Estimates for ideal, clean interfaces

Within ML-r²SCAN+rVV10, a TaB2(10-11)/CdAs2(110) junction (remark: this method failed a lab check: work of separation) is found to have an ideal work of separation (W_sep) of 1.14 J/m².